crystal	method	remark	dens. [g/cm^3]
non-crystalline (Al2O3)0.587(SiO2)0.349(HfO2)0.063	ML-r²SCAN+rVV10	a learned potential made the glass	3.29
amorphous Fe73B15Si12	ML-r²SCAN	a learned potential made the glass	7.01